Surrogate-model predictions

With ML-r²SCAN+rVV10, we obtain for Zn (0001) on an InTaO4 (010) substrate (remark: this method failed a lab check: a work of adhesion's change between two substrates) an interface separation energy of 0.88 J/m2.

Calculations on Pm-3m YPt3(100) on Im-3m Mo(110) with ML-r²SCAN+rVV10 yield a work of separation per unit area of 5 J/m2.